ML-r2SCAN+rVV10 with HSE06 band edges gives N on the Al site in Al3TlGa2N6 [Cc, No. 9] (remark: further charges may be stable) a (+/0) donor level above the valence band of 1.8 eV.

ML-r2SCAN+rVV10 gives amorphous indium zinc hafnium oxide (In0.7Zn0.24Hf0.06O1.41) (remark: a learned potential made the glass) an elastic modulus of 108 GPa.

ML-r2SCAN+rVV10 gives Ba2LaYSe4 [P2/m] a bulk elastic modulus of 59 GPa.

ML-HSE predicts that the Cs2C2O4(010) surface [Pbam, No. 55] (from the bulk band edges) has an ionisation energy of 5.8 eV.

ML-HSE06+SOC gives the In0.1875Ga0.8125As/Al0.6875Ga0.3125As interface, coherently strained to (001)-oriented InP (remark: this method failed a lab check) a valence band offset (In0.1875Ga0.8125As relative to Al0.6875Ga0.3125As) of 0.3 eV.

ML-r2SCAN with HSE06 band edges gives N incorporated on the O sublattice in melilite-type Ba2MgGe2O7 (remark: further charges may be stable) a (0/-) acceptor level above the valence band of 2.5 eV.

ML-r2SCAN with HSE06 band edges predicts that Y incorporated on the Sr sublattice in Sr6CaZr(BO3)6 [R-3, No. 148] (in the growth that favours it most) (remark: further charges may be stable) has a formation energy (EF = Eg/2) of -0.6 eV.

an ML model of the study of a defect (r2SCAN, against HSE06's band edges) gives C on As's site in InAs [P63mc] (remark: further charges may be stable) an energy of formation of the defect with the Fermi energy at the gap centre, in the growth limit that favours it of 2.6 eV.